Machine-learning estimates, not calculations

With estimated hybrid DFT (HSE06), we obtain for In_i diffusion in CSi (F-43m, cubic) (3C, charge state +3) a migration barrier of 3.45 eV.